Machine-learning estimates, not calculations

{"compound": "Fd-3m LaPt2 (100) on P-43m Cu3NbSe4 (100)", "method": "estimated r2SCAN+rVV10", "remark": "this method failed a lab check: work of separation", "work of separation [J/m²]": 1.77}
{"compound": "Pt3Sn (111) deposited on KBr (110) (rock salt type)", "method": "estimated r2SCAN+rVV10", "remark": "this method failed a lab check: a work of adhesion's change between two substrates", "work of separation [J/m²]": 0.55}
{"compound": "Pm-3m HfRu(110) on Fm-3m Li3Sb(100)", "method": "estimated r2SCAN+rVV10", "remark": "this method failed a lab check: work of separation", "work of separation [J/m²]": 1.87}
{"compound": "R-3m Ca2AsI (10-14) on I-42d CuPN2 (101)", "method": "estimated r2SCAN+rVV10", "work of separation [J/m²]": 2.07}
{"compound": "Ni(111) on W2B(101) (CuAl2 structure)", "method": "estimated r2SCAN+rVV10", "remark": "this method has passed no lab check, and failed one on pairs that react", "work of separation [J/m²]": 5.01}
{"compound": "P6/mmm MgB2 (10-11) on Pa-3 PdAs2 (110)", "method": "estimated r2SCAN+rVV10", "work of separation [J/m²]": 1.88}
{"compound": "P4/mmm TiAlN2 (001) [rock salt (100)] on R-3m GaGeTe (0001)", "method": "estimated r2SCAN+rVV10", "remark": "this method failed a lab check: work of separation", "work of separation [J/m²]": 0.77}
{"compound": "P-3m1 BaMg2Sb2 (0001) on Fm-3m ZrO2 (111)", "method": "estimated r2SCAN+rVV10", "work of separation [J/m²]": 0.79}